| Crystal | Symmetry | Method | Cohesive energy [eV/atom] |
|---|---|---|---|
| Nb6NMn | #139 | ML-r²SCAN | 6.1 |